compound	space group	system	theory	isotopically pure κph [W/(m K)]
Na₃Y(PO₄)₂	#12	at a temperature of 300 K	ML-r2SCAN	1.42
ordered Hg₀.₅Cd₀.₅Te	#122	at a temperature of 300 K	ML-r2SCAN+rVV10	0.67
Mg4BeSe5	P3m1	at 300 K	ML-r2SCAN	14.0
Sr₂BaMnS₅ (strontium barium manganese sulfide)	#36	at a temperature of 300 K	ML-r2SCAN	1.10